{"compound": "Zn0.25Cd0.75S/Si0.25Ge0.75 on Ge(001)", "method": "ML-HSE06 + spin-orbit coupling", "remark": "this method failed a lab check", "ΔEv (Zn0.25Cd0.75S relative to Si0.25Ge0.75) [eV]": -1.77}
{"compound": "triclinic SrPb2Ti2O7", "space_group": "P-1, no. 2", "method": "ML-HSE06 hybrid DFT", "estimated energy gap [eV]": 3.81}
{"compound": "monoclinic Ag2HgSiTe2S2", "space_group": "C2, no. 5", "method": "ML-r2SCAN meta-GGA", "me* [m0]": 0.161}
{"compound": "cubic Ba2PrRuO6", "space_group": "Fm-3m, no. 225", "method": "ML-r2SCAN meta-GGA", "remark": "without LO-TO splitting", "highest phonon wavenumber at q = 0 (without LO–TO splitting) [cm-1]": 767}